A fitted model's guesses for known or invented materials (not first-principles results)

With ML-r²SCAN+rVV10, we obtain for Pnma MgB4(100) on P-3m1 BaMg2P2(0001) (remark: this method failed a lab check) a work of separation of 1.2 J/m². Calculations on rhombohedral NaHF2(11-20)/rhombohedral Ga2O3(01-12) with ML-r²SCAN+rVV10 (remark: this method failed a lab check) yield a work of separation of 0.9 J/m². Calculations on R-3c Al2O3(01-12) on I4/mmm Ba2PbO4(110), fit 2 with ML-r²SCAN+rVV10 (remark: this method failed a lab check) yield a work of separation of 1.4 J/m². Calculations on D03-ordered Fe3Al(110)/orthorhombic MgTe2O5(110) with ML-r²SCAN+rVV10 (remark: this method failed a lab check) yield a work of separation of 1.8 J/m².